Q: What does ML-r²SCAN give for the (10-11) surface of Pd3V13C14 (R32)?
A: The specific surface energy is 1.94 J/m².

Q: What does ML-r²SCAN give for the (110) surface of Sr3ZnTe4 (Pmn21)?
A: The specific surface energy is 0.31 J/m².

Task: estimate the ML-r²SCAN result for Ni$_2$Pt$_8$Ge (100) (C2/m, #12).
Answer: specific surface energy 1.67 J/m²

Task: estimate the ML-r²SCAN+rVV10 result for the (101) facet of Tl₂ThI₆ (#15).
Answer: specific surface energy 0.18 J/m²